Surrogate-model predictions

{"formula": "tetragonal Sn(101) deposited on tetragonal GeO2(100)", "xc": "estimated r2SCAN+rVV10", "remark": "this method failed a lab check: work of separation", "work per unit area to separate the interface into two free surfaces [J m⁻²]": 0.5}
{"formula": "Pm-3m YPd3(110) on Pa-3 PtAs2(110)", "xc": "estimated r2SCAN+rVV10", "remark": "this method failed a lab check: work of separation", "work per unit area to separate the interface into two free surfaces [J m⁻²]": 3}
{"formula": "delafossite CuCrO2(11-20) deposited on hexagonal Al5C3N(0001)", "xc": "estimated r2SCAN+rVV10", "work per unit area to separate the interface into two free surfaces [J m⁻²]": 1.7}
{"formula": "P4/mbm Ta3B2(100) on P42/mnm RuO2(110)", "xc": "estimated r2SCAN+rVV10", "work per unit area to separate the interface into two free surfaces [J m⁻²]": 5}
{"formula": "P4/nmm TaMoN(001) on P6/mmm SrPd5(10-10)", "xc": "estimated r2SCAN+rVV10", "work per unit area to separate the interface into two free surfaces [J m⁻²]": 2.4}
{"formula": "monoclinic As2Se3(010) deposited on cubic Th3P4(110)", "xc": "estimated r2SCAN+rVV10", "work per unit area to separate the interface into two free surfaces [J m⁻²]": 0.8}
{"formula": "hexagonal TiSe(10-10) deposited on δ-NbN(100)", "xc": "estimated r2SCAN+rVV10", "work per unit area to separate the interface into two free surfaces [J m⁻²]": 1}
{"formula": "hexagonal CdS(11-20) deposited on cubic KCl(100)", "xc": "estimated r2SCAN+rVV10", "work per unit area to separate the interface into two free surfaces [J m⁻²]": 0.2}